Machine-learning estimates, not calculations

ML-estimated DFT (r2SCAN) run on HfO2 [P21/c], vanadium migration by the interstitial mechanism, monoclinic, charge +5 finished: migration barrier = 2.22 eV
surrogate DFT (r2SCAN) run on zinc-blende GaP, diffusion of interstitial molybdenum, charge state +3 finished: migration barrier = 1.8 eV
surrogate hybrid DFT (HSE06) run on wurtzite GaN, V_Ga-mediated Zr_Ga diffusion, charge state -2 finished: migration barrier = 2.46 eV
ML-hybrid DFT (HSE06) run on 4H-SiC, V_C-mediated Ba_C diffusion, charge state 0 finished: migration barrier = 4.98 eV
ML-predicted hybrid DFT (HSE06) run on Si2N2O [Cmc21], P migration by the interstitial mechanism, orthorhombic, charge 0 finished: migration barrier = 0.86 eV
ML-DFT (r2SCAN) run on fluorite-type CaF2, diffusion of interstitial palladium, charge state 0 finished: migration barrier = 0.8 eV
ML-predicted DFT (r2SCAN) run on θ-Al2O3, V_O-mediated Se_O diffusion, charge state 0 finished: migration barrier = 4.37 eV
ML-estimated hybrid DFT (HSE06) run on rhombohedral LiTaO3, diffusion of interstitial hafnium, charge state +4 finished: migration barrier = 3.37 eV